Estimated by a model fitted to DFT

Formula  Symmetry  System  Functional  Remark  Result
cubic BAs  F-43m  Mg on B's site next to Si on As's site  ML-HSE06  -  binding energy Eb for Mg(B) (q = -1) + Si(As) (q = -1) → (Mg(B)-Si(As)) (q = -2) (positive if bound) -0.84 eV
wurtzite ZnO  P63mc  interstitial Be next to interstitial Fe  surrogate HSE06  -  binding energy Eb for Be(i) (q = +2) + Fe(i) (q = 0) → (Be(i)-Fe(i)) (q = +2) (positive if bound) 0.18 eV
HfO2  P21/c  C migration by the interstitial mechanism, monoclinic, charge 0  ML-estimated HSE06  -  migration barrier 2.15 eV
2H-tungsten(IV) sulfide  P6_3/mmc, no. 194  Ge(W)-F(S) associate  ML-predicted HSE06  -  binding energy Eb for F(S) (q = +1) + Ge(W) (q = -1) → (F(S)-Ge(W)) (q = 0) (positive if bound) 1.18 eV
2H-WSe2  P63/mmc  O on Se's site next to Ti on W's site  surrogate HSE06  shallow levels aren't counted  E(0/-) - E_VBM 0.18 eV
ordered crystalline indium gallium zinc oxide  P2/m, no. 10  iodine hopping between interstitial positions, triply positive  ML-predicted HSE06  -  migration barrier 1.52 eV
disilicon dinitride oxide  Cmc2_1, no. 36  complex of interstitial vanadium and silicon-site boron  estimated HSE06  shallow levels aren't counted  E(0/-) - E_VBM 5.36 eV
bixbyite yttrium sesquioxide  Ia-3, no. 206  chlorine hopping between interstitial positions, singly negative  ML-r2SCAN  -  migration barrier 1.66 eV
gallium monoarsenide  -  Li(i)-As(Ga) associate  ML-predicted HSE06  -  binding energy Eb for neutral defects (positive if bound) 0.32 eV
alpha-quartz silicon(IV) oxide  -  Fe(i)-V(Si) associate  surrogate HSE06  shallow levels aren't counted  E(+/0) - E_VBM 2.72 eV
zircon-type hafnium(IV) silicate  -  Ga(Hf)-B(Hf) associate  estimated HSE06  shallow levels aren't counted  E(0/-) - E_VBM 1.24 eV
gallium mononitride  -  N(i)-Cd(Ga) associate  ML-predicted HSE06  -  binding energy Eb for neutral defects (positive if bound) 2.36 eV
alpha-Al2O3  R-3c  F on O's site next to K on Al's site  ML-HSE06  shallow levels aren't counted  E(-/3-) - E_VBM 8.02 eV
ordered Hf0.5Zr0.5O2  Pc, no. 7  S(O)-In(Zr) associate, ordered arrangement of the alloy atoms  ML-HSE06  shallow levels aren't counted  E_CBM - E(7+/5+) 4.95 eV
diamond-cubic carbon  Fd-3m, no. 227  vacancy-mediated silver diffusion on the carbon sublattice, net charge 0  surrogate HSE06  -  migration barrier 8.69 eV
La2O3  P-3m1  As migration by the interstitial mechanism, hexagonal, charge +5  ML-r2SCAN  -  migration barrier 1.92 eV